Task: estimate the ML-r2SCAN+rVV10 result for trigonal Ca5Y2Se2S6 (P-3m1, #164).
Answer: shear modulus μ 38.3 GPa

Task: estimate the ML-r2SCAN+U result for monoclinic Mg10Ni5Sc4O21 (C2/c, #15).
Answer: shear modulus μ 109 GPa

Q: What does ML-DFT-r2SCAN give for tetragonal MgPt2CuAl (I-4m2, #119)?
A: The shear modulus μ is 45.5 GPa.

Task: estimate the ML-r2SCAN+rVV10 result for Ca2ZrO5 (P31).
Answer: shear modulus μ 50 GPa

Q: What does ML-DFT-r2SCAN give for rhombohedral ordered NaIn0.5Ga0.5F3 (R3, #146)?
A: The shear modulus μ is 11.4 GPa.

Q: What does ML-DFT-r2SCAN give for tetragonal La2NbIr4Si3 (P-4m2, #115)?
A: The shear modulus μ is 66 GPa.

Q: What does ML-r2SCAN+U give for Mg3Tc2O5 (P21/m)?
A: The shear modulus μ is 113 GPa.

Task: estimate the ML-DFT-r2SCAN result for monoclinic ZnCoAs2O7 (P2_1/c, #14).
Answer: shear modulus μ 44.0 GPa

Task: estimate the ML-DFT-r2SCAN result for monoclinic La2RhGa (P2_1/m, #11).
Answer: shear modulus μ 13.2 GPa

Task: estimate the ML-r2SCAN+rVV10 result for Li4BeZnGe2Se2S6 (P21).
Answer: shear modulus μ 22.5 GPa

Q: What does ML-DFT-r2SCAN give for orthorhombic La3Zn9Ga2 (Immm, #71)?
A: The shear modulus μ is 35.9 GPa.

Task: estimate the ML-r2SCAN+rVV10 result for cubic YTe (Fm-3m, #225).
Answer: shear modulus μ 24.5 GPa